Estimated by a model fitted to DFT

Crystal	Symmetry	System	Method	Remark	Result
β-Si3N4	-	complex of Ca at a Si site and a Mn atom at an interstitial site	surrogate HSE06	-	charge-neutral pair binding energy 4.92 eV
NiSi2	Fm-3m	Te_Ni with a neighbouring V_Ni, fluorite-type	estimated r2SCAN	-	activation energy for migration 3.3 eV
hafnon, HfSiO4	-	Cl on O's site next to a vacancy of O	ML-estimated HSE06	-	fixed-charge binding energy (q = +3) -0.02 eV
alpha-SnO	P4/nmm	Ge_Sn-N_O complex	ML-predicted HSE06	-	association energy for Ge_Sn(0) + N_O(-1) + h⁺ → Ge_Sn–N_O(0) 0.21 eV
SiC	P63mc	N atom at an interstitial site with charge -3, 4H	estimated HSE06	-	diffusion barrier 2.58 eV
AlN	-	complex of a Cl-for-N substitution and a vanadium interstitial defect	ML-HSE06 hybrid DFT	-	binding energy (positive if they attract) (Cl_N(+2) + vanadium_i(0) → Cl_N–vanadium_i(+2)) 0.48 eV
diamond	-	single Zn atom replacing C directly beside a single C vacancy	surrogate HSE06	-	complex binding energy for total charge -1 7.69 eV
h-BN	P63/mmc	Ga occupying one B site and one Cu atom in an interstitial position side by side	ML-HSE06	shallow levels aren't counted	(+1/0) level measured from the valence band maximum 3.22 eV
zinc-blende GaAs	-	nearest-neighbor pair of an extra, interstitial As atom and substitutional Mn on the Ga sublattice	estimated HSE06	-	neutral binding energy 1.59 eV
cubic BAs	F-43m	Al atom occupying a B site next to a vacant B site	ML-estimated HSE06	shallow levels aren't counted	transition level above valence band (+1/0) 0.08 eV
BeO	P63mc	+2 state of Te_O with a neighbouring V_O, wurtzite	ML-HSE06	-	migration enthalpy 4.14 eV
anatase TiO2	I41/amd	one Cr atom in an interstitial position as a nearest neighbour of Ni at an interstitial site	estimated HSE06	-	binding energy for all-neutral constituents 0.4 eV
wurtzite GaN	-	Zr on Ga's site next to interstitial F	estimated HSE06	shallow levels aren't counted	CBM-referenced depth of ε(+1/0) 2.96 eV
bixbyite In2O3	-	Be replacing an In atom next to a Na atom at an interstitial site	ML-estimated HSE06	-	reaction energy gain for Be_In(0) + Na_i(+1) → Be_In–Na_i(+1) 0.58 eV
crystalline InGaZnO4, with Ga and Zn ordered in rows	-	lithium replacing a gallium atom paired with silicon in place of one gallium atom	ML-estimated HSE06	shallow levels aren't counted	0/-1 level, VBM-referenced 0.85 eV
Si2N2O	Cmc21	Ta substituting for Si next to a W_Si substitution	ML-estimated HSE06	shallow levels aren't counted	transition level above valence band (-2/-3) 6.52 eV
alpha-CaF2	-	substitutional Zr on the Ca site with In at a site normally held by Ca as its nearest neighbour	ML-predicted HSE06	-	energy gain upon In_Ca(+1) + Zr_Ca(0) → In_Ca–Zr_Ca(+1) 0.95 eV
polar orthorhombic HfO2	-	N on O's site next to interstitial Hf	ML-predicted HSE06	-	binding energy (positive if they attract) (N_O(-1) + Hf_i(0) → N_O–Hf_i(-1)) 0.51 eV
monoclinic Ga2O3	-	complex of Mo substituting for Ga and the H interstitial at nearest-neighbour separation	ML-HSE06	shallow levels aren't counted	energy of the +3/+2 transition below the conduction band bottom 2.51 eV
ZnO	P63mc	vacancy-mediated N_O (V_O partner) in charge state -1, wurtzite	estimated r2SCAN	-	rate-limiting migration barrier 2.71 eV
tetragonal ZrO2	-	+1 state of the interstitial Ag atom	ML-estimated r2SCAN	-	migration energy 1.66 eV
tetragonal SrTiO3	I4/mcm	Cd on Ti's site next to P on Sr's site	surrogate HSE06	shallow levels aren't counted	ε(+1/-1) referenced to the valence band edge 2.03 eV
rhombohedral LiTaO3	-	+1 state of I_O bound to a nearest-neighbour O vacancy	ML-HSE06	-	migration energy 3.57 eV
bcc Mo	-	Lu on the Mo site paired with a Mo vacancy	ML-r2SCAN	-	diffusion barrier 1.66 eV
theta-Al2O3	-	P on O's site next to interstitial Na	ML-HSE06	-	binding energy associated with P_O(+1) + Na_i(+1) → P_O–Na_i(+2) -0.24 eV
quartz-type GeO2	-	single La atom replacing Ge paired with an extra H atom between lattice sites at nearest-neighbour distance	ML-estimated HSE06	-	stabilization energy of the pair in La_Ge(-1) + H_i(+1) → La_Ge–H_i(0) 1.64 eV
rutile SnO2	P42/mnm	Na at a Sn site paired with a Li_i interstitial	ML-predicted HSE06	shallow levels aren't counted	-1/-2 thermodynamic level (from VBM) 1.16 eV
B1 MgO	-	Mn occupying one Mg site adjacent to substitutional P on the Mg site	ML-estimated HSE06	-	charge-conserving binding energy for Mn_Mg(0) + P_Mg(0) → Mn_Mg–P_Mg(0) 1.07 eV
zinc-blende InP	-	nearest-neighbour pair of the W-on-In substitution and Zn occupying one In site	ML-estimated HSE06	-	binding energy associated with W_In(+3) + Zn_In(-1) → W_In–Zn_In(+2) 0.81 eV
cubic CdTe	-	O at an interstitial site and one As atom in place of a host Te atom on neighbouring sites	surrogate HSE06	-	binding energy of the -1 complex 0.26 eV
zinc-blende SiGe	F-43m	nearest-neighbor pair of a Pd_Si substitution and arsenic in place of one silicon atom, an ordered alloy	ML-estimated HSE06	-	neutral-state association energy 0.93 eV
Ta	-	substitutional Ga on the Ta sublattice diffusing with a Ta vacancy, bcc	ML-predicted r2SCAN	-	rate-limiting migration barrier 0.95 eV